crystal  space group  system  theory  remark  result
amorphous Nb28Ge32S29Si11  -  -  ML-r2SCAN  a learned potential made the glass  static dielectric constant 19
NiAl(110) on SnO2(110) (rutile structure)  -  -  ML-r²SCAN+rVV10 with HSE06 band edges  -  electron barrier -0.3 eV
AgZr3Te6  P-31m  (0001) surface  an ML model of the study of adsorption in HSE06+D4 (starting from r²SCAN's structures)  -  adsorption energy of H by HSE06+D4 0.7 eV
In (101)/WS2 monolayer  -  -  ML-r²SCAN+rVV10  -  unrelaxed work of separation 0.4 J/m²
glassy Sb-Te-Se-Ta (33 at.% Te, 18 at.% Se and 13 at.% Ta, balance Sb)  -  -  ML-r²SCAN+rVV10  a learned potential made the glass  formation energy -0.2 eV/atom
Ca2 Fe21 O33 Sr4  C2/m  -  ML-r²SCAN+U  -  mean electron effective mass 5 electron masses
Mg3WN4  Pmn21  interstitial W  ML-HSE06  further charges may be stable  transition level above valence band (+1/0) 3.4 eV
Li4 Se4 Ti1(102) slab  I-42m  from the bulk band edges  ML-HSE06  -  ionization potential 6.2 eV
Al2 Ir1  Cmcm  neutral Ir vacancy defect, Ir-rich  ML-r2SCAN  -  formation energy 3.2 eV
β-(AlxGa1−x)2O3 (x = 0.625)/β-AlxIn1−xGaO3 (x = 0.75) grown on β-AlGaO3(001)  -  -  an ML model of a dielectric-dependent hybrid + spin-orbit coupling  this method failed a lab check  electron barrier from the first layer into the second -0.8 eV
Ag1 Cu1 Pd3  P-1  -  ML-r2SCAN  -  plasma frequency 4.3 eV
interface between a-AlBO3 and SiGe  -  -  ML-r²SCAN with hybrid band edges  a learned potential made the glass; this method failed a lab check  electron barrier 3.0 eV